Surrogate-model predictions

compound  functional  remark  work of separation W_sep [J m-2]
P6222 TaGe2(10-10) on P63/mmc Tc(10-11)  ML-predicted r2SCAN+rVV10  -  4.4
ScSb (100)/RbI (100) stack  ML-predicted r2SCAN+rVV10  this method failed a lab check: work of separation  0.2
Pt (111)/AgGaS2 (103) stack  ML-predicted r2SCAN+rVV10  this method failed a lab check: work of separation  2.3
Ir (001) on top of Mg-terminated aluminium diboride-type MgB2 (0001)  ML-predicted r2SCAN+rVV10  this method has passed no lab check, and failed one on pairs that react  4.5
TaN (11-20) [P-62m]/BaMoO3 (100) stack  ML-predicted r2SCAN+rVV10  -  2.2
ZrSe3 (101)/RbI (100) stack  ML-predicted r2SCAN+rVV10  -  0.2
La2TiO5 (100)/RbLaO2 (10-14) stack  ML-predicted r2SCAN+rVV10  -  1.2
I41/amd Zr9S2(001) on Pm-3n V3Sn(100)  ML-predicted r2SCAN+rVV10  -  3.9